Surrogate-model predictions

| crystal | symmetry | system | functional | result |
|---|---|---|---|---|
| 4H-SiC | - | Ba_C–V_C pair carrying total charge +2 | estimated r2SCAN | migration barrier 5.16 eV |
| GeO2 | P42/mnm | interstitial S atom carrying total charge -2, rutile | estimated r2SCAN | energy barrier for diffusion (excluding formation) 0.66 eV |